Values estimated by a neural network for real and hypothetical materials (not simulated directly):

Q: What does ML-r2SCAN+rVV10 give for Si25.3Li16.1O58.6 glass (remark: a learned potential made the glass)?
A: The E_form is -2.84 eV per atom.

Task: estimate the ML-r2SCAN+rVV10 result for Zr16.9Hf13.7Si5.4O48N16 glass (remark: a learned potential made the glass).
Answer: E_form -3.04 eV per atom

Task: estimate the ML-r2SCAN+rVV10 result for amorphous hafnium zirconium aluminum oxide (Hf0.54Zr0.37Al0.09O1.955) (remark: a learned potential made the glass).
Answer: E_form -3.66 eV per atom

Q: What does ML-r2SCAN give for glassy niobium-tantalum-zirconium (69 at.% Nb, 23 at.% Ta and 8 at.% Zr) (remark: a learned potential made the glass)?
A: The E_form is 0.18 eV per atom.

Q: What does ML-r2SCAN+rVV10 give for Zn16.9Sn7.7W6.6Si5.5O63.2 glass (remark: a learned potential made the glass)?
A: The E_form is -2.02 eV per atom.

Task: estimate the ML-r2SCAN+rVV10 result for amorphous Ga4Hf76Se20 (remark: a learned potential made the glass).
Answer: E_form -0.49 eV per atom

Task: estimate the ML-r2SCAN+rVV10 result for SiBC:H glass (4 at.% Si, 51 at.% B, 28 at.% C and 17 at.% H, 2.004 g/cm3) (remark: a learned potential made the glass).
Answer: E_form 0.22 eV per atom

Task: estimate the ML-r2SCAN result for glassy iron-iridium-phosphorus (80 at.% Fe, 4 at.% Ir and 16 at.% P) (remark: a learned potential made the glass).
Answer: E_form -0.07 eV per atom

Q: What does ML-r2SCAN+rVV10 give for strontium-tellurium-sulfur glass (37 at.% Sr, 53 at.% Te and 10 at.% S) (remark: a learned potential made the glass)?
A: The E_form is -1.11 eV per atom.

Task: estimate the ML-r2SCAN+rVV10 result for germanium-silicon-sulfur glass (19 at.% Ge, 41 at.% Si and 40 at.% S) (remark: a learned potential made the glass).
Answer: E_form -0.23 eV per atom

Q: What does ML-r2SCAN+rVV10 give for Si22.5B5.6La5.3Zr1.8O64.9 glass (remark: a learned potential made the glass)?
A: The E_form is -3.06 eV per atom.

Q: What does ML-r2SCAN give for glassy tungsten-aluminum (84 at.% W and 16 at.% Al) (remark: a learned potential made the glass)?
A: The E_form is 0.33 eV per atom.

Q: What does ML-r2SCAN+rVV10 give for Sr51.8O41N7.2 glass (remark: a learned potential made the glass)?
A: The E_form is -2.39 eV per atom.

Q: What does ML-r2SCAN+rVV10 give for Ti20Hf13.3O66.7 glass (remark: a learned potential made the glass)?
A: The E_form is -3.48 eV per atom.

Task: estimate the ML-r2SCAN+rVV10 result for germanium-antimony-sulfur glass (30 at.% Ge, 25 at.% Sb and 45 at.% S) (remark: a learned potential made the glass).
Answer: E_form -0.13 eV per atom

Q: What does ML-r2SCAN+rVV10 give for amorphous Bi17Se40Te43 (remark: a learned potential made the glass)?
A: The E_form is -0.03 eV per atom.

Task: estimate the ML-r2SCAN+rVV10 result for amorphous Ge11In4Ga5Te80 (remark: a learned potential made the glass).
Answer: E_form 0.01 eV per atom

Q: What does ML-r2SCAN+rVV10 give for Sr16.8Zr12.3La11.9O59.1 glass (remark: a learned potential made the glass)?
A: The E_form is -3.48 eV per atom.

Q: What does ML-r2SCAN+rVV10 give for amorphous B38Cu35Al27 oxide (remark: a learned potential made the glass)?
A: The E_form is -2.32 eV per atom.

Q: What does ML-r2SCAN+rVV10 give for amorphous Mo49Al37Zn8La6 oxide (remark: a learned potential made the glass)?
A: The E_form is -2.65 eV per atom.

Q: What does ML-r2SCAN+rVV10 give for Sn14.9Ge12.7Zn8.7O63.8 glass (remark: a learned potential made the glass)?
A: The E_form is -1.69 eV per atom.

Task: estimate the ML-r2SCAN+rVV10 result for germanium-silicon-selenium glass (64 at.% Ge, 19 at.% Si and 17 at.% Se) (remark: a learned potential made the glass).
Answer: E_form 0.07 eV per atom

Q: What does ML-r2SCAN+rVV10 give for Hf30.8Y3O66.2 glass (remark: a learned potential made the glass)?
A: The E_form is -3.75 eV per atom.

Task: estimate the ML-r2SCAN+rVV10 result for amorphous Si73Bi19Al8 oxynitride with 11% N (remark: a learned potential made the glass).
Answer: E_form -2.52 eV per atom

Task: estimate the ML-r2SCAN+rVV10 result for amorphous Sn44Ga28Zn28 oxide (remark: a learned potential made the glass).
Answer: E_form -1.78 eV per atom

Q: What does ML-r2SCAN+rVV10 give for B26Si11.3Bi6.1O28.3N28.3 glass (remark: a learned potential made the glass)?
A: The E_form is -1.62 eV per atom.

Task: estimate the ML-r2SCAN+rVV10 result for Sn17.3In11.3Ge6.7O64.8 glass (remark: a learned potential made the glass).
Answer: E_form -1.75 eV per atom

Task: estimate the ML-r2SCAN+rVV10 result for In35.6K7.3O57.1 glass (remark: a learned potential made the glass).
Answer: E_form -1.79 eV per atom

Task: estimate the ML-r2SCAN+rVV10 result for amorphous As58Se42 (remark: a learned potential made the glass).
Answer: E_form 0.02 eV per atom

Task: estimate the ML-r2SCAN+rVV10 result for Hf16.2Al15.4Ba5.4Si4.6O35N23.4 glass (remark: a learned potential made the glass).
Answer: E_form -2.58 eV per atom

Task: estimate the ML-r2SCAN+rVV10 result for amorphous La63Ti24Hf9Ta4 oxide (remark: a learned potential made the glass).
Answer: E_form -3.66 eV per atom

Task: estimate the ML-r2SCAN result for glassy iron-molybdenum-hafnium (64 at.% Fe, 22 at.% Mo and 14 at.% Hf) (remark: a learned potential made the glass).
Answer: E_form 0.18 eV per atom